Calculated results with some random noise added

According to approximate HSE06, a complex of an extra H atom between lattice sites and La occupying one Hf site at nearest-neighbour separation in monoclinic HfO2 (P21/c) (remark: the host may rearrange around La_Hf–H_i(+2); the host may rearrange around La_Hf(+1)) has a binding energy of the +2 complex of 0.15 eV. At the approximate HSE06 level, As on Ga's site next to Be on Ga's site in zinc-blende GaAs shows a E_B (neutral) of 0.69 eV. According to approximate HSE06, gallium on the aluminum site next to silicon replacing an aluminum atom in α-Al2O3 (remark: some electrons of Ga_Al–Si_Al(-3) may be the host's own; some electrons of Ga_Al(-2) may be the host's own) has a binding energy for Ga_Al(-2) + Si_Al(-1) → Ga_Al–Si_Al(-3) of 0.55 eV.